Estimates, from a fitted model

For each compound: ML-estimated bandgap [eV]; ML-estimated Debye temperature [K]
Ca4NbB2NO8: 3.72 484
RbBiAs2S6: 1.79 184
BaLi2SnSe3.9S0.1: 2.18 210
Tb2CdS4: 2.41 240
CdIn2Se3.7Te0.3: 1.60 181
Rb5InSn4I4O18: 3.24 247
KAlW2O8: 4.80 315
EuCl1.95I0.05: 3.58 213
AlAs0.988N0.012: 2.11 391
Rb1.54Cu4.13Ti3.87O16: 1.53 419
Cs3Bi0.62Dy1.38Br9: 3.34 126
Cu0.68Ga0.64Ge0.35S1.9Se0.1: 2.20 325
ScAgSe2: 1.35 216
CaTb2Se4: 2.15 226
K0.53Cs0.47Cl: 8.21 177
Ca2O2S2Sr2Zn: 3.58 340
NaAs0.75Sb0.25F6: 5.58 209
ZnHg3Te2Cl4: 2.58 135
KH2(ClO3)3: 7.97 249
In2BP1.8As1.2O12: 4.84 417
LaBSO6: 7.36 464
Cs2TiTeO6: 3.42 301
Fe2N0.2Cl0.8: 1.43 258
CsSc0.4S1.6O6: 5.98 289